Ni2KSi2 in I4/mmm, no. 139; ML-r2SCAN; minimum Drude plasma frequency over polarization directions 1.9 eV
Mg3Ru3SiP2 in P-62m; ML-r2SCAN; minimum Drude plasma frequency over polarization directions 1.8 eV